# Properties predicted by machine learning for materials that may not exist

formula & symmetry & system & functional & change in net magnetic moment [Bohr magnetons] \\
\hline
CsPAuI5Cl6 & P63/m & neutral Cl vacancy, Cl-rich & ML-r²SCAN+rVV10 & 1.04 \\